Rough figures, taken from calculations and perturbed at random.

We report the approximate HSE binding energy of the complex (neutral pair from neutral constituents, energy released on pairing) for a complex of interstitial F and an O-for-F substitution in CaF2 (calcium fluoride) (Fm-3m, no. 225) as 2.2 eV.
Q: What is the approximate r²SCAN three-dimensional diffusion barrier (upper limit) for interstitial Br (Br_i) diffusion in zircon-type hafnium orthosilicate (q=-1) (remark: In r2SCAN a form with the displaced host atom further from the guest, or the host further rearranged, lies up to 1.1 eV below the lowest compact form)? A: 0.94 eV.
This section concerns interstitial F (F_i) diffusion in rutile stannic oxide (q=-1), whose [0 0 1] migration barrier in approximate HSE is 0.1 eV.
What does approximate HSE give for the binding energy of the complex (neutral pair from neutral constituents, energy released on pairing) of a complex of a vacancy on the Ca sublattice and an O-for-F substitution in alpha-calcium fluoride (remark: the host may rearrange around O_F–v_Ca(-1); O_F–v_Ca can rearrange into a lower defect; the host may rearrange around v_Ca(0))? about 1.04 eV.
The work per unit area to rigidly separate the interface for monolayer antimonene on As(01-12), according to approximate r²SCAN+rVV10, is 0.24 J/m2.
In approximate r²SCAN, the interface segregation energy with respect to a bulk-like site in Si0.5Ge0.5 associated with Li as an interstitial at the interface of Si0.5Ge0.5 on Ge(001) (0.78×10¹⁴ per cm²) (remark: the alloy is an ordered stand-in) is about 0.1 eV.
The approximate r²SCAN+rVV10 with HSE06 band edges Schottky barrier Φ_p for ZrSiS(001)/PbS(110) (remark: this method failed a lab check: a barrier's change between two metals on one substrate) is 0.39 eV.
Approximate HSE binding energy of the complex ((P_N–Sn_Ga)^• from P_N^× + Sn_Ga^•, energy released on pairing) for P on N's site next to Sn on Ga's site in wurtzite GaN (P63mc): about -0.49 eV.
Q: What is the approximate r²SCAN mean segregation energy ΔE_seg per point defect for a Σ13(134) grain boundary in molybdenum with oxygen segregated to interstitial site 1? A: -2.32 eV.
The short answer is that the approximate r²SCAN mean segregation energy ΔE_seg per point defect for the Mo Σ7(123) GB with interstitial O at site 1 is -2.28 eV.
The predicted migration barrier in the (0 0 1) plane for S migration by the vacancy mechanism in Al2O3 (R-3c, corundum, on O's site, paired with a vacancy of O, charge 0) (remark: At the highest saddle the closed shell isn't the lowest electronic state), using approximate r²SCAN, is about 4.28 eV.
The approximate r²SCAN+rVV10 with HSE06 band edges number for the electron barrier from BiOI into GaSe of GaSe on BiOI is 1.68 eV.
